Values estimated by a neural network for known or invented materials (not simulated directly):

AuK5P2 (space group P6_3/mmc, no. 194), S-on-P substitution, growth conditions most conducive to defect formation by ML-r²SCAN+rVV10 with HSE06 band edges (remark: further charges may be stable) => defect formation energy at mid-gap 0.78 eV
Ca4CdO24Si8Zn3 (space group C2, no. 5) by ML-r²SCAN+U => effective mass of holes 5.9 m_e
LaNi on amorphous HfO2 with 7 O/nm² between them by ML-r²SCAN (remark: a learned potential made the glass; this method failed a lab check) => effective work function of the metal on the dielectric 3.46 eV
glassy P11Si31Sn16Te42 by ML-r²SCAN+rVV10 (remark: a learned potential made the glass) => formation energy -0.01 eV per atom
SiGe (Ge content 53.125%)/In0.375Al0.625As0.5P0.5 heterostructure on Si0.25Ge0.75(001) by ML-HSE06 with spin–orbit coupling (remark: this method failed a lab check) => conduction band discontinuity ΔEc (positive if higher in In0.375Al0.625As0.5P0.5) 0.26 eV
V3Ge (space group Pm-3n) by ML-r²SCAN (remark: without LO-TO splitting) => highest-frequency Γ mode without LO–TO splitting 285 1/cm
two-layer MoCu2S4 slab by ML-r²SCAN+rVV10 (remark: this method failed a lab check) => separation work 0.282 J/m^2
Fe2InRhSe4 (space group P2_1/c, no. 14) by ML-r²SCAN+U (remark: without LO-TO splitting) => highest-frequency Γ mode without LO–TO splitting 270 1/cm
amorphous SiO2/HfO2 with an oxide layer of 50% Mo and 50% Ta by ML-r²SCAN (remark: a learned potential made the glass; this method failed a lab check; the HfO2 is largely crystalline) => threshold-voltage change (ΔVTH) -0.286 V
Fddd TiSi2(111) on Fdd2 Ag2O3(110) by ML-r²SCAN+rVV10 with HSE06 band edges (remark: this method failed a lab check) => φBn 0.17 eV
LiTlY2S4 (space group Cmcm), Er on Li's site, in the growth that favours it most by ML-r²SCAN with HSE06 band edges (remark: further charges may be stable) => defect formation energy at mid-gap 0.66 eV
LuO4SrY (space group P-6, no. 174) by ML-r²SCAN => total (electronic + ionic) dielectric constant 19.8
ScRh on GaN(0001) by ML-r²SCAN with HSE06 band edges (remark: this method failed a lab check) => φBn 0.71 eV
O26Ta6Ti5Zn (space group P2/m, no. 10) by ML-r²SCAN => K0 195 GPa
AuSc3Se2 (space group P-3m1, no. 164), neutral Se-site vacancy, selenium-rich environment by ML-r²SCAN => ΔEf 4.18 eV
Cd(0001)/β-silicon nitride-type Si3N4(0001) interface by ML-r²SCAN+rVV10 (remark: this method failed a lab check) => work of interfacial separation per unit area 0.79 J/m^2
Cl5KMg2 (space group Cmcm, no. 63) by ML-r²SCAN => ε_elec from r2SCAN 2.63
P42/mnm ZnF2(100) on Fm-3m Rb2TeCl6(111) by ML-r²SCAN+rVV10 with HSE06 band edges => valence band discontinuity ΔEv (positive if higher in ZnF2) -2.92 eV
Y3TaGa4Te8 (space group R-3m) by ML-HSE06 (remark: without LO-TO splitting) => highest-frequency Γ mode without LO–TO splitting 192 1/cm
amorphous SiO2/HfO2 with an oxide layer of 50% Sc and 50% Sn by ML-r²SCAN (remark: a learned potential made the glass; this method failed a lab check; the HfO2 is largely crystalline) => threshold-voltage change (ΔVTH) -0.100 V
Ca3Cs4F36Ni6Rb8Zn3 (space group Pc, no. 7) by ML-r²SCAN+rVV10 => K0 61 GPa
amorphous S56Sn25Mg19 oxide by ML-r²SCAN+rVV10 (remark: a learned potential made the glass) => density 3.68 g/cm3
Ag2Ce3NaS8Sn (space group C2/m, no. 12) by ML-r²SCAN => Drude plasma energy ħΩ_p 0.65 eV
hexagonal CdS(10-10)/Ba2BiSbO6(11-20) by ML-r²SCAN+rVV10 with HSE06 band edges => valence band discontinuity ΔEv (positive if higher in CdS) -0.20 eV